Output of a DFT surrogate for possibly hypothetical materials (not simulated directly)

When K₉V₂B₃S₁₃ in R3 is calculated with ML-r²SCAN+rVV10, the mass-specific isochoric heat capacity at 298 K is 0.655 J g⁻¹ K⁻¹.
When Rb2(H6TeO6)(SO4) in C2/c is calculated with ML-r²SCAN, the phonon free energy F_ph(50 K) is 143.8 meV atom⁻¹.
We ran ML-r²SCAN with HSE06 band edges on the RhIn/In₂AsP(001) interface (remark: this method failed a lab check) and found that its φ_Bp is 0.72 eV.
When NASICON-type SrZr₄(PO₄)₆ (at T = 300 K) is calculated with ML-r²SCAN, the 50% quantile of the κ_L-weighted phonon frequency distribution is 88.8 1/cm.
We ran ML-r²SCAN on RbBa₂NpSe₅ in Immm and found that its E_g (r2SCAN, no SOC) is 0.36 eV.
When MgZr₄ScNi₁₀Pt₄ in Pmmm is calculated with ML-r²SCAN, the lowest Drude plasma frequency is 2.18 eV.
When BaTa2F12 in P-1 is calculated with ML-r²SCAN+rVV10 and r²SCAN, the largest ω_LO among the polar modes is 715 1/cm.
We ran ML-r²SCAN on Sr₄ZnGe₈Mo₄Au₇ in P3̄m1 and found that its imaginary relative permittivity (2nk) at 633 nm is 18.7.